Neural-network predictions for materials that may not exist:

Calculations on a CuCl(110)/AlAs(110) stack with ML-r2SCAN+rVV10 (remark: this method failed a lab check) yield a work of separation of 1.15 J/m².
With ML-r2SCAN, we obtain for LuLa$_3$Ti$_4$O$_{14}$ (C2/c) a ΔH$_f$ of -3.63 eV/atom.
With ML-r2SCAN, we obtain for the (31$\bar{2}$) face of CdGe(PO$_4$)$_2$ (C2/c) (from the bulk band edges) an ionization potential of 8.62 eV.
With ML-r2SCAN, we obtain for amorphous Al67Zr12Si5Mn16 (remark: a learned potential made the glass; the modulus is about 15% above a fully relaxed glass's) a modulus of elasticity of 114 GPa.
With ML-r2SCAN with HSE06 band edges, we obtain for Ta$_2$AlC deposited on GaAs(100) (remark: this method failed a lab check) a barrier height Φ$_{Bn}$ of 0.40 eV.
Calculations on Ca$_2$CdS$_3$ (P23) with ML-r2SCANh yield a predicted E$_{gap}$ of 3.59 eV.
With ML-r2SCAN, we obtain for FeSc$_3$O$_6$ (R3) (remark: without LO-TO splitting) a highest-frequency Γ mode without LO–TO splitting of 651 cm^-1.
Calculations on FeV5Te12 (P21/m) with ML-r2SCAN+rVV10 yield a modulus of rigidity of 18.1 GPa.
With ML-r2SCAN, we obtain for Cs$_2$MgCl$_4$ (I4/mmm) a bulk modulus of 20.3 GPa.
Calculations on the (10$\bar{1}$1) face of Ca$_6$Hf$_2$ZrC$_6$ (R$\bar{3}$) with ML-r2SCAN+rVV10 yield a work function of 2.70 eV.
With ML-r2SCAN, we obtain for the neutral Zr vacancy in Ca$_7$Zr(SmO$_3$)$_6$ (R$\bar{3}$) (Zr-rich growth conditions) a formation enthalpy of 16.09 eV.
Calculations on the (110) face of Sr$_2$MgBaTe$_2$Se$_2$ (P1) with ML-r2SCAN+rVV10 yield a surface energy of 0.57 J/m².
Calculations on Hf$_3$SiC (Pnma) with ML-r2SCAN yield a modulus of rigidity of 109 GPa.
With ML-r2SCAN, we obtain for a-Co–La–B (55 at.% Co, 6 at.% La and 39 at.% B) (remark: a learned potential made the glass) a ΔE$_{form}$ of -0.07 eV/atom.
Calculations on amorphous Ni oxynitride with 33% N with ML-r2SCAN+rVV10 (remark: a learned potential made the glass) yield a volumetric mass density of 5.97 g/cc.
Calculations on amorphous SiO$_2$ covered by Ag$_3$Ga with ML-r2SCAN (remark: a learned potential made the glass; this method failed a lab check) yield an effective work function (EWF) of 4.02 eV.
With ML-HSE06 with spin–orbit coupling, we obtain for the Mg$_{0.9375}$Hg$_{0.0625}$S/Ge interface, (110) orientation, at the in-plane lattice constant of GaAs (remark: this method failed a lab check) a conduction band offset ΔE$_c$ (positive if lower in the first layer) of -0.20 eV.
With ML-r2SCAN, we obtain for Co$_2$AuRh$_9$ (P4/mmm) a modulus of rigidity of 113 GPa.
With ML-HSE06, we obtain for the (1-13) surface of La4Cu6MnS10 (P-1) (from the bulk band edges) an ionization potential of 5.32 eV.
Calculations on crystalline Ta3YN4 on amorphous ZrO2 with 7 O/nm² between them with ML-r2SCAN (remark: a learned potential made the glass; this method failed a lab check) yield an effective work function (EWF) of 4.16 eV.
With ML-r2SCAN+D4, we obtain for V$_2$Mo$_3$O$_{14}$ (Cm) a predicted E$_{gap}$ of 1.64 eV.
With ML-r2SCAN with HSE06 band edges, we obtain for Ti$_5$Ge$_3$ deposited on SiGe(110) (remark: this method failed a lab check) a barrier height Φ$_{Bn}$ of 0.56 eV.
Calculations on the (11$\bar{1}$) face of Rb$_2$Sn$_2$S$_5$ (C2/c) with ML-r2SCAN+rVV10 yield an ionization potential of 5.18 eV.
With ML-r2SCAN with HSE06's shift, we obtain for non-crystalline SnGaHfO$_x$ (Sn:Ga:Hf = 81:16:3) (remark: a learned potential made the glass; this method failed a lab check) a predicted Tauc band gap of 2.35 eV.
Calculations on the Pd impurity in Ru at T = 700 K with ML-r2SCAN yield an intergranular segregation free energy of -0.38 eV.
Calculations on the amorphous Ta$_{0.7}$B$_{0.3}$O$_{2.2}$–GaN interface with ML-r2SCAN with hybrid band edges (remark: a learned potential made the glass; this method failed a lab check) yield an electron barrier height of 1.44 eV.
With ML-r2SCAN, we obtain for the a-SiO$_2$/a-HfO$_2$ interface with Nd–P oxide interlayer (cation ratio 50:50) (remark: a learned potential made the glass; this method failed a lab check; the HfO2 is largely crystalline) a threshold-voltage change (ΔV$_{TH}$) of -0.439 V.
Calculations on SmAgOSe (P4/nmm) with ML-r2SCAN+rVV10 (remark: 4f levels left out) yield a predicted E$_{gap}$ of 1.52 eV.
With ML-r2SCAN, we obtain for Pb2InPaS6 (P21/c) a high-frequency dielectric constant ε$_∞$ of 8.9.
Calculations on the (110) face of Mg$_2$ZnS$_3$ (Cmc2$_1$) with an ML model of the study of adsorption in HSE06 (starting from r2SCAN+rVV10's structures) yield a HSE06 ΔE$_{ads}$(H) of 1.97 eV.
With ML-r2SCAN+U, we obtain for Ba$_3$HfSc$_6$V$_2$O$_{18}$ (P2$_1$/c) (remark: without LO-TO splitting) a highest-frequency Γ mode without LO–TO splitting of 794 cm^-1.
Calculations on non-crystalline Sn$_{0.6}$Si$_{0.2}$W$_{0.12}$Ga$_{0.08}$O$_x$ with ML-r2SCAN with HSE06's shift (remark: a learned potential made the glass; this method failed a lab check) yield a predicted Tauc band gap of 3.42 eV.